All values below are estimates from a machine-learned model of what the named method would give, not calculations or measurements. Some random noise has been added.

Checked the estimated r2SCAN interfacial work of separation (both surfaces relaxed, impurity retained by the one that binds it more strongly) for the interface between Ga(010) and NiSi2(110) (fluorite structure) containing 4.9 Cl atoms per square nanometre (remark: not checked against measurements) and got about 0.43 J/m2.
Within estimated r2SCAN, the relaxed interfacial work of separation for an overlayer of Pt(111) on B-ended TiB2(0001) (aluminium diboride structure) with 5.4e14 atoms/cm² of B at the buried interface (remark: not checked against measurements) comes to 2.8 J/m².
In the case of the Pd(001)/C-ended tungsten carbide-type WC(0001) interface after the addition of 3.4e14 atoms/cm² of O (remark: this method has passed no lab check, and failed one on pairs that react), the work of adhesion (energy per area to part the interface into relaxed surfaces, leaving the impurity where the energy is lower) from estimated r2SCAN+rVV10 is about 2.94 J/m².
The estimated r2SCAN+rVV10 relaxed work of adhesion for Re(0001)/MoO2(010) (tugarinovite structure) with 13.7 atoms of H per square nanometre between film and substrate (remark: this method has passed no lab check, and failed one on pairs that react) is 0.7 J/m2.
The estimated r2SCAN functional places the relaxed separation energy per unit area for the TiN(001)/La-ended La2SiO5(010) (X1 oxyorthosilicate structure) junction incorporating a sheet density of 9.7e14 O atoms per cm² (remark: not checked against measurements) at about 1.24 J/m².
At the estimated r2SCAN+rVV10 level, the relaxed separation energy per unit area for an overlayer of In(101) on rock salt-type LiF(001) with N at 1/2 monolayer coverage at the buried interface (remark: this method failed a lab check: a work of adhesion's change between two substrates) is 0.4 J/m².
Within the estimated r2SCAN+rVV10 approximation, the film-substrate work of separation (including relaxation, with the impurity remaining on the surface where it is more stable) for the TiN(001)/TiSi(210) (FeB structure) stack with a sheet density of 4.1e14 H atoms per cm² between the layers (remark: this method has passed no lab check, and failed one on pairs that react) takes the value 1.2 J/m2.
We report the estimated r2SCAN relaxed work of separation (cost per unit area of detaching the film, with the impurity on the more favourable face) for the Pd(111)/baddeleyite-type ZrO2(-111) interface after the addition of 12.8 atoms/nm² of C (remark: not checked against measurements) as about 0.56 J/m2.
For the work of separation (relaxed separated slabs minus the joined interface, per unit area, with the impurity on its preferred side) for the Ni(001)/spinel-type MgGa2O4(001) interface after the addition of 4.3e14 atoms/cm² of Cl (remark: not checked against measurements), the estimated r2SCAN value is 0.1 J/m².
The work of separation (relaxed separated slabs minus the joined interface, per unit area, with the impurity on its preferred side) for the Cu3Au(111)/rock salt-type MgO(001) junction incorporating a sheet density of 1.1e15 B atoms per cm² (remark: this method failed a lab check: a work of adhesion's change between two substrates), according to estimated r2SCAN+rVV10, is 0.78 J/m2.
The interfacial work of separation (both surfaces relaxed, impurity retained by the one that binds it more strongly) obtained with estimated r2SCAN for the Au(001)/HfO2(111) (baddeleyite structure) interface after the addition of S at a coverage of 1/3 ML (remark: not checked against measurements) is 0.3 J/m2.
For reference, the estimated r2SCAN+rVV10 work of adhesion (energy per area to part the interface into relaxed surfaces, leaving the impurity where the energy is lower) for a layer of CuZn(110) on a substrate of Co2Si-type Ni2Si(210) with 7.3 B atoms per square nanometre sandwiched between them (remark: this method has passed no lab check, and failed one on pairs that react) is about 2.49 J/m².
If estimated r2SCAN+rVV10 is used for a layer of Cu(111) on a substrate of Sr2TiO4(001) (K2NiF4 structure) with 12.0 atoms of F per square nanometre sandwiched between them (remark: this method failed a lab check: a work of adhesion's change between two substrates), the resulting relaxed film-substrate work of separation is 1.65 J/m2.
